Provenance: each value below was estimated by a machine-learned model emulating the named method, and none was calculated or measured. Some random noise has been added.

The short answer is that the surrogate r²SCAN interfacial dopant segregation energy for one iron atom in an interstitial position at an interface site in the MgGa₂/Ge (001) stack (remark: an idealized interface) is -2.6 eV.
If you need the Eb (neutral defects, positive means attraction) for a nearest-neighbor La_Si–Zn_Ge pair in zincblende SiGe (F-43m, #216, chemically ordered alloy), surrogate HSE06 gives 1.65 eV.
In the case of the Au (111)/V-terminated cubic perovskite-type SrVO₃ (001) junction incorporating manganese at an areal density of 8.0 nm^-2 (remark: not checked against measurements), the relaxed separation work from surrogate r²SCAN is about 2.03 J/m2.
Estimated interface segregation energy (referenced to the dopant inside the semiconductor, negative if the best interface site attracts it) for substitutional arsenic at the junction of ZrC (rock salt) and Si (111) (remark: an idealized interface) (surrogate r²SCAN): -1.0 eV.
For Y replacing W complexed with an interstitial F atom in 2H-WS2 (P63/mmc), the pairing energy for neutral defects (positive = bound) at the surrogate HSE06 level of theory is about 0.61 eV.
Surrogate r²SCAN | a layer of Ni (111) on a substrate of rutile-type RuO₂ (100) with oxygen at an areal density of 7.2 nm^-2 sandwiched between them (remark: not checked against measurements) | work of separation (relaxed separated slabs minus the joined interface, per unit area, with the impurity on its preferred side) | about 1.71 J/m2
Surrogate HSE06 predicts the binding energy (positive means attraction) for neutral defects for the Ta–Br complex (Ta_i–Br_O) in theta-Al2O3 to be about -1.38 eV.
Q: What is the surrogate HSE06 pair binding energy (neutral defects, > 0 is attractive) for a B interstitial complexed with substitutional Ta on the Si site in zinc-blende Si0.5Ge0.5 (#216, an ordered alloy)? A: 2.1 eV.
The predicted pairing energy for neutral pair from neutral constituents (positive = bound) for Ni_Ge-Ru_Si in zinc-blende GeSi (an ordered alloy), using surrogate HSE06, is -0.2 eV.
The short answer is that the surrogate HSE06 interstitial detachment energy (cost of moving the added interstitial far from the cluster, all species neutral) for Si containing interstitial nickel attached to a vacancy decorated with one Se on adjacent substitutional sites is 3.09 eV.
